Learned estimates of DFT results (not calculations):

In2MnRuO8 in Cmmm, #65 by ML-r²SCAN+U → vibrational energy at 0 K 68.1 meV atom⁻¹
Cr2CdGeS4 in I-42m, #121 by ML-DFT (r2SCAN) → vibrational energy at 0 K 37.7 meV atom⁻¹